ML-r²SCAN+rVV10 predicts that the niobium(100)/monolayer MoSSe (S side down) contact has an unrelaxed work of adhesion of 3.5 J/m2.
ML-r²SCAN+rVV10 gives the zirconium silicon sulfide/monolayer tungsten disulfide contact an unrelaxed work of adhesion of 0.3 J/m2.
ML-r²SCAN+rVV10 gives the palladium(100)/monolayer phosphorene contact an unrelaxed work of adhesion of 3.1 J/m2.
ML-r²SCAN+rVV10 gives the nickel monoaluminide (110)/monolayer molybdenum diselenide contact an unrelaxed work of adhesion of 0.7 J/m2.
ML-r²SCAN+rVV10 gives monolayer MoS2 on RhTe2 an unrelaxed work of adhesion of 0.3 J/m2.
ML-r²SCAN+rVV10 predicts that the Pt$_{3}$Sn(111)/monolayer phosphorene contact has an unrelaxed work of adhesion of 2.1 J/m2.
ML-r²SCAN+rVV10 gives the nickel(100)/monolayer palladium disulfide contact an unrelaxed work of adhesion of 2.7 J/m2.
ML-r²SCAN+rVV10 gives the titanium diselenide/monolayer bismuth selenide contact an unrelaxed work of adhesion of 0.2 J/m2.
ML-r²SCAN+rVV10 gives the silver(111)/monolayer bismuth telluride contact an unrelaxed work of adhesion of 0.8 J/m2.
ML-r²SCAN+rVV10 gives the palladium(110)/monolayer antimony telluride contact an unrelaxed work of adhesion of 2.6 J/m2.
ML-r²SCAN+rVV10 gives the iridium(111)/monolayer phosphorene contact an unrelaxed work of adhesion of 3.4 J/m2.
ML-r²SCAN+rVV10 gives the niobium(110)/monolayer platinum ditelluride contact an unrelaxed work of adhesion of 2.0 J/m2.
ML-r²SCAN+rVV10 gives the tantalum(111)/monolayer h-BN contact an unrelaxed work of adhesion of 0.5 J/m2.
ML-r²SCAN+rVV10 predicts that the scandium(10-10)/monolayer gallium(II) sulfide contact has an unrelaxed work of adhesion of 6.7 J/m2.
ML-r²SCAN+rVV10 predicts that the hafnium(0001)/monolayer tin monoxide contact has an unrelaxed work of adhesion of 1.6 J/m2.
ML-r²SCAN+rVV10 gives the tungsten disilicide (110)/monolayer platinum disulfide contact an unrelaxed work of adhesion of 1.4 J/m2.